Estimated by a model fitted to DFT

At the ML-r2SCAN+rVV10 level, P3̄m1 Ta₂C (101̄0) on a R3̄m NaScO₂ (101̄4) substrate (remark: this method failed a lab check: work of separation) shows a W_sep of 2.1 J m⁻².

At the ML-r2SCAN+rVV10 level, Im3̄m W (100) on an I4₁/amd Mo₂N (001) substrate shows a W_sep of 4.7 J m⁻².